{"compound": "InAgSn(100) surface", "space_group": "Pmma", "method": "ML-r2SCAN+rVV10", "surface energy [J/m²]": 0.66}
{"compound": "CaPd3Al2(110) surface", "space_group": "Cmmm", "method": "ML-RPBE", "adsorption energy of H by RPBE [eV]": -0.34}
{"compound": "AgNO3(001) surface", "space_group": "I4/mmm", "method": "ML-r2SCAN+rVV10", "surface energy [J/m²]": 0.32}
{"compound": "bilayer V3PSe8", "method": "ML-r2SCAN+rVV10", "remark": "this method failed a lab check", "work of separation [J/m²]": 0.328}